Crystal  Space group  System  Functional  Remark  Result
Sb4AsTe7  P-3m1  -  ML-rev-vdW-DF2  -  enthalpy of formation -0.06 eV atom⁻¹
La2SbNbO2N4(010) surface  Pmn2_1, orthorhombic  -  ML-DFT-r2SCAN  -  ionization energy 5.14 eV
CaSrBi  I4/mmm, tetragonal  -  ML-r²SCAN+rVV10  -  Drude plasma frequency 0.70 eV
AgBiSe2  P41212  (210) surface  ML-DFT-r2SCAN  -  surface energy σ 0.28 J/m2
CaAlGeSb7C  P6_3/mmc, hexagonal  Ca vacancy hopping, path: the easiest  ML-r²SCAN on a learned potential's paths  -  migration energy 1.91 eV
gold(001) on a niobium pentoxide (100) (B-type pentoxide type) substrate  -  -  ML-r²SCAN+rVV10 with HSE06 band edges  -  n-type Schottky barrier 0.42 eV
ThCoBi  F-43m, cubic  -  ML-r²SCANh  -  high-frequency relative permittivity 19.6
Ru solute in Mo at 750 K  -  -  ML-DFT-r2SCAN  -  GB segregation free energy -0.93 eV
Ag2P7  C2/m, monoclinic  -  ML-DFT-r2SCAN  without LO-TO splitting  highest phonon wavenumber at q = 0 (without LO–TO splitting) 482 cm⁻¹
MnInSiO5  Pnnm, orthorhombic  neutral vacant O site (Va_O), O-rich limit  ML-r²SCAN+U  -  E_form 3.70 eV
tricalcium tungstate (001) deposited on silicon(100)  -  -  ML-r²SCAN+rVV10 with HSE06 band edges  -  valence band step from Si to Ca3WO6 -3.66 eV
lanthanum(111) on a molybdenum monocarbide (10−11) (tungsten carbide type) substrate  -  -  ML-r²SCAN+rVV10  this method failed a lab check  interfacial cleavage energy 3.04 J/m2
Rb2AgAsP12  I4/mmm, tetragonal  -  ML-r²SCAN+rVV10  -  average electron effective mass 1.44 m_0
Ba4ZnSe5  I-4  (100) surface, from the bulk band edges  ML-DFT-r2SCAN  -  ionization energy 4.68 eV
glassy Hf₀.₅Al₀.₂₆Si₀.₂₄O₁.₀₃₄N₀.₅₅₇  -  -  ML-r²SCAN+rVV10  a learned potential made the glass  mass density (ρ) 6.80 g/cm^3
Pd7ZnAs2  I4/mmm, tetragonal  -  ML-DFT-r2SCAN  -  bulk modulus 156 GPa
C8H8CuN2O6  P2_1/c, monoclinic  -  ML-r²SCAN+rVV10  -  hole eff. mass 15.5 m_0
Mo3Be/a-HfSiO4 interface  -  -  ML-DFT-r2SCAN  a learned potential made the glass  work of separation W_sep without relaxation 1.82 J/m2
barium fluoride (110) deposited on strontium metavanadate (001)  -  -  ML-r²SCAN+rVV10 with HSE06 band edges  -  valence band step from SrV2O6 to BaF2 -1.81 eV
CaFeRuB2  I-4m2, tetragonal  -  ML-DFT-r2SCAN  -  Drude plasma frequency 2.27 eV
MgSiN2  I-42d, tetragonal  -  ML-DFT-r2SCAN  without LO-TO splitting  highest phonon wavenumber at q = 0 (without LO–TO splitting) 904 cm⁻¹
Ge4SeS3  C2/c, monoclinic  -  ML-r²SCAN+rVV10  -  shear modulus 21.3 GPa
NaUICl4  C2/m  -  ML-r²SCAN+U+rVV10  -  hole eff. mass 12.5 m_0
MgAu2GeS4  P-42c, tetragonal  Ge vacancy hopping, ion charge: 1, path: the easiest  ML-HSE06 on a learned potential's paths  -  migration energy 1.32 eV